This document contains no calculations or measurements, only machine-learned estimates of what each named method would give. Some random noise has been added.

The estimated HSE06 binding energy for a complex of interstitial F and interstitial Ru at nearest-neighbour separation in Ge (remark: all defects neutral) is 1.0 eV.
Turning to an interstitial Na atom held at a dopant-vacancy complex of composition C4V in silicon, the estimated HSE06 interstitial detachment energy (cost of moving the added interstitial far from the cluster, all species neutral) amounts to 4.7 eV.
The short answer is that the estimated HSE06 neutral-state binding energy for the 1NN complex of the Cr_i defect with Ni occupying one Si site in Si (Fd-3m) is 2.0 eV.
Estimated total vacancy-dopant binding energy for a single BeTe2V defect in Si (Fd-3m) (remark: all defects neutral) (estimated HSE06): 7.4 eV.
Using estimated HSE06, we find that the stepwise interstitial binding energy for a cluster of one Te substituted next to a vacancy in germanium with Hf at an interstitial site attached (remark: all defects neutral) is 2.8 eV.
For the cumulative binding energy for a dopant-vacancy complex of composition As3NV in Si (Fd-3m) (remark: all defects neutral), the estimated HSE06 value is about 7.9 eV.
Note on SiGe, ordered as zinc blende (the real alloy is random) containing Nb on the Ge sublattice and one Sn atom in place of a host Ge atom as nearest neighbours: defect binding energy (pair and separate parts all uncharged, positive means bound) with estimated HSE06 is 0.4 eV.
Next is the Mg_Si substitutional defect next to Ga at a site normally held by Si in SiGe (remark: all defects neutral), where estimated HSE06 puts the pairwise binding energy at about 0.28 eV.
According to estimated HSE06, the capture energy (drop in energy on adding one neutral interstitial to the neutral cluster) for the B_i defect trapped by the Ge4V cluster in silicon equals 6.5 eV.
The estimated HSE06 functional places the attachment energy (one extra neutral interstitial joining a neutral cluster, positive if bound) for interstitial Mn bound to the dopant-decorated vacancy Te2V in germanium at 2.6 eV.
The estimated HSE06 value of the total cluster binding energy for a complex of one vacancy and three S and one Zn on adjoining lattice sites in silicon (remark: all defects neutral) is 10.1 eV.
For Si with Sc at an interstitial site sitting right next to a single W interstitial, the pair binding strength (energy by which the neutral pair lies below its separate neutral constituents) expected from estimated HSE06 is 0.74 eV.
The entry for the first-neighbour pair formed by Mn on the Si sublattice and Cd occupying one Si site in SiGe records the estimated HSE06 pair dissociation energy (energy needed to split the neutral pair into isolated neutral defects) as about 0.74 eV.
